At the ML-r²SCAN+U level, CaV₃B₄O₁₂ (R32, no. 155) shows a states at Fermi level of 0.228 per eV per atom.

At the ML-r²SCAN+rVV10 level, MgSr₂Se (Fm3̄m, no. 225) shows a states at Fermi level of 0.527 per eV per atom.

According to ML-r²SCAN+rVV10, Hf₂Te₅ (P4₂/nmc, no. 137) has a states at Fermi level of 0.279 per eV per atom.

At the ML-DFT-PBEsol level, Au₃Ga₂La₂Sr₂Ba₄ (Pm, no. 6) shows a states at Fermi level of 1.02 per eV per atom.